Machine-learning estimates for real and hypothetical materials.

Within ML-r2SCAN+rVV10, Be2Ni2SO in F-43m is found to have an estimated energy band gap of 0.0 eV.
Within ML-DD-RSH-CAM with spin-orbit coupling, CdAlSbTe in P21/m is found to have an estimated energy band gap of 1.8 eV.